Estimated by a model fitted to DFT

- ZrO2 (P21/c), diffusing Mo interstitials in charge state +6, monoclinic: ML-r2SCAN activation energy for migration 2.23 eV
- rock-salt MgO, Cu(i) in the 0 charge state: ML-estimated r2SCAN migration enthalpy 0.3 eV
- diamond, interstitial Ag atoms carrying total charge -1: surrogate HSE06 migration enthalpy 5.17 eV
- wurtzite BeO, Ti(i)(+1): surrogate HSE06 activation energy for migration 1.41 eV
- GaP (F-43m), migration of interstitial Ni, zinc-blende, charge +2: surrogate r2SCAN migration barrier 0.85 eV
- germanium, interstitial Sn atom, q = +1: estimated HSE06 rate-limiting migration barrier 1.05 eV
- SiC, interstitial As [+2], 4H: estimated r2SCAN rate-limiting migration barrier 2.22 eV
- TiSi2 (Fddd), interstitial O diffusion, C54: surrogate r2SCAN migration barrier 0.97 eV
- Al2O3 (R-3c), Si interstitial in the +2 charge state, corundum: ML-predicted r2SCAN migration barrier 2.53 eV
- CdTe (F-43m), Mo migration by the interstitial mechanism, zinc-blende, charge 0: ML-predicted HSE06 migration barrier 0.88 eV
- GaAs (F-43m), Hf_int carrying total charge 0, zinc-blende: ML-estimated r2SCAN migration barrier 1.58 eV
- fluorite-type NiSi2, F on interstitial sites: ML-predicted r2SCAN migration energy 0.71 eV
- GeO2, +3 state of Pd in interstitial configuration, rutile: estimated HSE06 migration barrier 1.16 eV
- InP (F-43m), interstitial Au diffusion, zinc-blende, charge +1: ML-estimated r2SCAN kinetic barrier to long-range diffusion 0.67 eV
- TaC, vacancy-mediated I_C (V_C partner), rock-salt: ML-estimated r2SCAN rate-limiting migration barrier 5.59 eV
- Sc2O3 (Ia-3), substitutional C on the O sublattice diffusing with a O vacancy in the +2 charge state, bixbyite: surrogate r2SCAN activation energy for migration 1.86 eV
- SnO2, Pd_int^0, rutile: estimated HSE06 migration energy 0.3 eV
- hcp Ti, S substituting Ti and migrating via a Ti vacancy: ML-r2SCAN diffusion barrier 1.12 eV
- zinc-blende GaSb, interstitial Co atom with charge +1: surrogate HSE06 kinetic barrier to long-range diffusion 0.43 eV
- wurtzite ZnO, interstitial Mo with charge +3: ML-r2SCAN migration barrier 1.21 eV
- AlAs (F-43m), Ga_Al bound to a nearest-neighbour Al vacancy carrying total charge -3, zinc-blende: surrogate r2SCAN long-range migration barrier 1.95 eV
- BAs (F-43m), +2 state of interstitial Mo atoms, zinc-blende: surrogate r2SCAN long-range migration barrier 2.38 eV
- wurtzite GaN, -4 state of Ba(Ga) diffusing via V(Ga): ML-r2SCAN hopping barrier for long-range diffusion 2.69 eV
- bcc Mo, F substituting Mo and migrating via a Mo vacancy: ML-estimated r2SCAN migration barrier 1.25 eV